Surrogate-model predictions for possibly hypothetical materials (not calculations)

Within ML-HSE06 + SOC, the Al0.25Ga0.75Sb/AlAs interface on a (001) Zn0.5Cd0.5Se substrate (remark: this method failed a lab check) is found to have a band offset CBM(AlAs) − CBM(Al0.25Ga0.75Sb) of -0.37 eV. the In0.0625Al0.9375Sb/In0.125Al0.875As0.1875Sb0.8125 interface on a (001) GaSb substrate was studied in ML-HSE06 + SOC (remark: this method failed a lab check), where its band offset CBM(In0.125Al0.875As0.1875Sb0.8125) − CBM(In0.0625Al0.9375Sb) equals -0.03 eV. Within ML-HSE06 + SOC, Ge/Si0.375Ge0.625 on Si0.5625Ge0.4375(001) (remark: this method failed a lab check) is found to have a band offset CBM(Si0.375Ge0.625) − CBM(Ge) of -0.15 eV. Within ML-HSE06 + SOC, the Al0.5Ga0.5Sb/AlAs0.125Sb0.875 interface on a (001) InP substrate (remark: this method failed a lab check) is found to have a band offset CBM(AlAs0.125Sb0.875) − CBM(Al0.5Ga0.5Sb) of -0.07 eV. the AlSb/GaAs0.4375Sb0.5625 interface on a (001) GaSb substrate was studied in ML-HSE06 + SOC (remark: this method failed a lab check), where its band offset CBM(GaAs0.4375Sb0.5625) − CBM(AlSb) equals -0.86 eV. the In0.5Al0.1875Ga0.3125As0.375P0.625/In0.0625Al0.5Ga0.4375As0.375Sb0.625 interface on a (001) InP substrate was studied in ML-HSE06 + SOC (remark: this method failed a lab check), where its band offset CBM(In0.0625Al0.5Ga0.4375As0.375Sb0.625) − CBM(In0.5Al0.1875Ga0.3125As0.375P0.625) equals 0.54 eV. Within ML-HSE06 + SOC, the Zn0.75Cd0.1875Mg0.0625S0.125Se0.875/AlAs0.125P0.6875Sb0.1875 interface on a (001) AlAs0.4375P0.5625 substrate (remark: this method failed a lab check) is found to have a band offset CBM(AlAs0.125P0.6875Sb0.1875) − CBM(Zn0.75Cd0.1875Mg0.0625S0.125Se0.875) of -0.01 eV. Within ML-HSE06 + SOC, the In0.9375Ga0.0625As0.5625P0.4375/Al0.9375Ga0.0625As0.4375Sb0.5625 interface on a (001) InP substrate (remark: this method failed a lab check) is found to have a band offset CBM(Al0.9375Ga0.0625As0.4375Sb0.5625) − CBM(In0.9375Ga0.0625As0.5625P0.4375) of 0.90 eV. the In0.25Al0.6875Ga0.0625N/Mg0.25Cd0.125Zn0.625O interface on a (0001) Cd0.25Zn0.75O substrate was studied in ML-HSE06 + SOC (remark: this method failed a lab check), where its band offset CBM(Mg0.25Cd0.125Zn0.625O) − CBM(In0.25Al0.6875Ga0.0625N) equals -0.42 eV. the InAs0.4375P0.5625/AlSb interface on a (001) AlSb substrate was studied in ML-HSE06 + SOC (remark: this method failed a lab check), where its band offset CBM(AlSb) − CBM(InAs0.4375P0.5625) equals 1.22 eV. the In0.25Al0.25Ga0.5P/AlAs0.1875P0.8125 interface on a (110) AlP substrate was studied in ML-HSE06 + SOC (remark: this method failed a lab check), where its band offset CBM(AlAs0.1875P0.8125) − CBM(In0.25Al0.25Ga0.5P) equals -0.28 eV. Within ML-HSE06 + SOC, GaAs0.875P0.125/Si0.625Ge0.375 on Si(001) (remark: this method failed a lab check) is found to have a band offset CBM(Si0.625Ge0.375) − CBM(GaAs0.875P0.125) of -0.28 eV. the ZnS0.4375Te0.5625/In0.5Al0.1875Ga0.3125P interface on a (001) InP substrate was studied in ML-HSE06 + SOC (remark: this method failed a lab check), where its band offset CBM(In0.5Al0.1875Ga0.3125P) − CBM(ZnS0.4375Te0.5625) equals -0.28 eV. In0.625Al0.375As0.75Sb0.25/GaSb on AlAs0.1875Sb0.8125(001) was studied in ML-HSE06 + SOC (remark: this method failed a lab check), where its band offset CBM(GaSb) − CBM(In0.625Al0.375As0.75Sb0.25) equals 0.42 eV. the ZnO/In0.125Al0.4375Ga0.4375N interface on a (0001) GaN substrate was studied in ML-HSE06 + SOC (remark: this method failed a lab check), where its band offset CBM(In0.125Al0.4375Ga0.4375N) − CBM(ZnO) equals 0.48 eV. Within ML-HSE06 + SOC, MgS/GaAs0.125P0.875 on GaAs(001) (remark: this method failed a lab check) is found to have a band offset CBM(GaAs0.125P0.875) − CBM(MgS) of -0.46 eV. Zn0.5Cd0.5Se/AlP on InP(110) was studied in ML-HSE06 + SOC (remark: this method failed a lab check), where its band offset CBM(AlP) − CBM(Zn0.5Cd0.5Se) equals 0.24 eV. Within ML-HSE06 + SOC, ZnS0.625Te0.375/GaAs0.375P0.625 on AlP(110) (remark: this method failed a lab check) is found to have a band offset CBM(GaAs0.375P0.625) − CBM(ZnS0.625Te0.375) of 0.10 eV. Al0.5Ga0.5Sb/Al0.875Ga0.125Sb on InAs(001) was studied in ML-HSE06 + SOC (remark: this method failed a lab check), where its band offset CBM(Al0.875Ga0.125Sb) − CBM(Al0.5Ga0.5Sb) equals 0.02 eV. Within ML-HSE06 + SOC, In0.125Al0.4375Ga0.4375As/In0.5625Ga0.4375As0.125P0.5625Sb0.3125 on GaSb(001) (remark: this method failed a lab check) is found to have a band offset CBM(In0.5625Ga0.4375As0.125P0.5625Sb0.3125) − CBM(In0.125Al0.4375Ga0.4375As) of -0.12 eV. Within ML-HSE06 + SOC, the In0.75Al0.25As0.4375P0.5625/GaAs interface on a (001) AlAs0.25Sb0.75 substrate (remark: this method failed a lab check) is found to have a band offset CBM(GaAs) − CBM(In0.75Al0.25As0.4375P0.5625) of -0.30 eV. the InAs0.0625P0.9375/GaAs interface on a (001) InP substrate was studied in ML-HSE06 + SOC (remark: this method failed a lab check), where its band offset CBM(GaAs) − CBM(InAs0.0625P0.9375) equals -0.06 eV. Within ML-HSE06 + SOC, the MgS0.25Se0.75/In0.4375Ga0.5625As0.25Sb0.75 interface on a (001) InP substrate (remark: this method failed a lab check) is found to have a band offset CBM(In0.4375Ga0.5625As0.25Sb0.75) − CBM(MgS0.25Se0.75) of -0.56 eV. the Zn0.625Cd0.375S0.125Se0.875/MgS interface on a (110) ZnS0.75Se0.25 substrate was studied in ML-HSE06 + SOC (remark: this method failed a lab check), where its band offset CBM(MgS) − CBM(Zn0.625Cd0.375S0.125Se0.875) equals 0.78 eV.